Surrogate-model predictions

crystal, functional, remark, work of separation [J/m²]
Pb (100) [Fm-3m] on NiS (02-21) [R3m], surrogate r2SCAN+rVV10, -, 1.07
SrBi2Ta2O9 (100) [Cmc2_1] on RbLaO2 (10-14) [R-3m], surrogate r2SCAN+rVV10, -, 1.24
NiAl(110) on Ga2O3(11−20) (corundum structure), surrogate r2SCAN+rVV10, this method failed a lab check: a work of adhesion's change between two substrates, 1.61
AgCoO2 (0001) [P6_3/mmc] on CuGaSe2 (103) [I-42d], surrogate r2SCAN+rVV10, -, 1.44
R-3 SbI3(01-12) on C2/m As2Te3(001), surrogate r2SCAN+rVV10, -, 0.24
Na2Se (111) [Fm-3m] on ZnF2 (101) [P4_2/mnm], surrogate r2SCAN+rVV10, -, 0.5
Ag (111) [Fm-3m] on LaFeO3 (100) [Pnma], surrogate r2SCAN+rVV10, this method failed a lab check: work of separation, 0.85
Hf2S (10-12) [P6_3/mmc] on Ag (111) [Fm-3m], surrogate r2SCAN+rVV10, -, 2.56